ordered SnCaTe1.5S0.5 (C2), V(Ca) center, at the allowed chemical potentials that minimize its formation energy by ML-r2SCAN+rVV10 with HSE06 band edges (remark: further charges may be stable) -> energy of defect formation with the Fermi level at the gap centre -0.10 eV
HgZn2O3 (Cc), V(Hg) center, at the allowed chemical potentials that minimize its formation energy by ML-r2SCAN+rVV10 with HSE06 band edges (remark: further charges may be stable) -> energy of defect formation with the Fermi level at the gap centre 3.24 eV
SnGeS3 (P2_1/c), F(S) center, at the allowed chemical potentials that minimize its formation energy by ML-r2SCAN+rVV10 with HSE06 band edges (remark: further charges may be stable) -> energy of defect formation with the Fermi level at the gap centre 0.78 eV
Zr3CO8 (I-42m), Ag(i) center, at the allowed chemical potentials that minimize its formation energy by ML-r2SCAN with HSE06 band edges (remark: further charges may be stable) -> energy of defect formation with the Fermi level at the gap centre 4.87 eV
Cd2Si2AsP3 (C2), Ce on Cd's site, in the growth that favours it most by ML-r2SCAN with HSE06 band edges (remark: further charges may be stable) -> energy of defect formation with the Fermi level at the gap centre 1.94 eV
ordered Mg0.75Cd0.25Te (P-4m2), V(Cd) center, at the allowed chemical potentials that minimize its formation energy by ML-r2SCAN+rVV10 with HSE06 band edges (remark: further charges may be stable) -> energy of defect formation with the Fermi level at the gap centre 1.37 eV
CuLaO3 (C2/m), V(La) center, at the allowed chemical potentials that minimize its formation energy by ML-r2SCAN with HSE06 band edges (remark: further charges may be stable) -> energy of defect formation with the Fermi level at the gap centre 4.33 eV
Sr2Ta2O7 (C2/m), F on O's site, in the growth that favours it most by ML-r2SCAN with HSE06 band edges (remark: further charges may be stable) -> energy of defect formation with the Fermi level at the gap centre 0.02 eV